Estimated by a model fitted to DFT

* P4/mmm Ba2Nb5O9(001) on I-42d AgInSe2(101): ML-predicted r2SCAN+rVV10 (remark: this method failed a lab check: work of separation) work of separation 1.09 J/m²
* hexagonal Co(0001)/TaNi3(100) junction: ML-predicted r2SCAN+rVV10 work of separation 4.56 J/m²